BaO<sub>12</sub>Rh<sub>2</sub>Se<sub>4</sub> [P2/m] by ML-r²SCAN => ε<sub>inf</sub> 4.49
Ga<sub>12</sub>TaY<sub>3</sub> [P-6] by ML-r²SCAN => Drude plasma frequency 3.78 eV
Te<sub>2</sub>Tl [P-3m1] by ML-r²SCAN, from the Fermi surface => average plasma frequency 7.06 eV
Cr<sub>3</sub>O<sub>12</sub>Sc<sub>2</sub> [Pbcn], Zn in an interstitial position by an ML model of the study of a defect (r²SCAN, against HSE06's band edges) (remark: further charges may be stable) => mid-gap defect formation energy in the most favourable chemical-potential limit -0.25 eV